Surrogate-model predictions

P4/mbm Nb₃B₂(100) on Fm3̄m NdSb(100) by ML-r²SCAN+rVV10 → separation work 2.3 J m⁻²